| Crystal | Symmetry | System | Theory | Result |
|---|---|---|---|---|
| nickel chromium selenide Ni₂CrSe₄ | #74 | neutral vacant Se site (Va_Se), Se-rich regime | ML-r2SCAN | change in net magnetic moment 0.96 μ_B |
| Ta-Ni-Ir compound TaNi₂Ir | #38 | - | ML-r2SCAN | 700–1350 nm absorption cross section per volume of a sphere in water in the small-particle limit 2.77 μm²/μm³ |